# Learned estimates of DFT results for materials that may not exist (not calculations)

formula  space group  case  method  E$_{vac}$ − E$_{VBM}$ [eV]
KUVO6  P21/c  (100) surface, from the bulk band edges  ML-DFT (r2SCAN)  5.90
Se$_2$O$_3$F$_2$(01-1) slab  No. 2  from the bulk band edges  ML-r2SCAN+rVV10  7.71
TaOP(010) slab  No. 12  from the bulk band edges  ML-DFT (r2SCAN)  5.49
Mg$_2$Ta$_6$Tl$_2$Ga$_4$O$_{25}$(103) slab  No. 109  from the bulk band edges  ML-hybrid DFT (HSE06)  7.24
CaY$_2$Se$_4$(010) slab  No. 62  from the bulk band edges  ML-hybrid DFT (HSE06)  5.69
CsNaCdTe$_2$(110) slab  No. 66  from the bulk band edges  ML-hybrid DFT (HSE06)  4.28
NaTlGa₂B₂Te₄S₃(102)  #12  from the bulk band edges  ML-DFT (r2SCAN)  5.38
Ba$_2$Na$_2$ThSe$_5$(111) slab  No. 12  from the bulk band edges  ML-hybrid DFT (HSE06)  5.12
Sb₆OsI₁₀(010) surface  P-1  from the bulk band edges  ML-hybrid DFT (HSE06)  5.60
PtSn3S8  R-3m  (10-14) surface, from the bulk band edges  ML-hybrid DFT (HSE06)  6.78
Cs2SiF6  Fm-3m  (110) surface, from the bulk band edges  ML-hybrid DFT (HSE06)  9.78
KBe4SbO7  P63mc  (11-20) surface, from the bulk band edges  ML-DFT (r2SCAN)  7.54
KO$_3$(010) slab  No. 14  from the bulk band edges  ML-DFT (r2SCAN)  5.42
K$_5$H$_3$Cl$_2$(31-2) slab  No. 12  from the bulk band edges  ML-hybrid DFT (HSE06)  4.71
Cs$_2$PbO$_2$(001) slab  No. 2  from the bulk band edges  ML-hybrid DFT (HSE06)  3.13
ZnMnSe$_2$(101) slab  No. 115  from the bulk band edges  ML-r2SCAN+rVV10  6.10
RaYAgS$_3$(001) slab  No. 11  from the bulk band edges  ML-DFT (r2SCAN)  4.56
Li$_2$Mo$_3$S$_4$(10-1) slab  No. 2  from the bulk band edges  ML-hybrid DFT (HSE06)  4.78
Ag$_6$SbAsS$_6$(3-2-12) slab  No. 146  from the bulk band edges  ML-hybrid DFT (HSE06)  5.93
Cd2SeS  C2  (001) surface, from the bulk band edges  ML-hybrid DFT (HSE06)  6.29
CsBiS$_2$(10-1) slab  No. 14  from the bulk band edges  ML-r2SCAN+rVV10  4.49
Sr$_2$BeMoO$_6$(100) slab  No. 87  from the bulk band edges  ML-DFT (r2SCAN)  6.47
K$_2$MnPO$_3$F$_4$(10-2) slab  No. 14  from the bulk band edges  ML-hybrid DFT (HSE06)  6.66
AgCoAs$_4$O$_{12}$(100) slab  No. 4  from the bulk band edges  ML-DFT (r2SCAN)  7.76